# Surrogate-model predictions for real and hypothetical materials (not simulated directly)

InxGa1−xSb (x = 0.25)/GaAs1−xPx (x = 0.0625) heterojunction on In0.3125Ga0.6875As(110) by ML-HSE06+SOC (remark: this method failed a lab check) -> valence-band edge of In0.25Ga0.75Sb above that of GaAs0.9375P0.0625 1.1 eV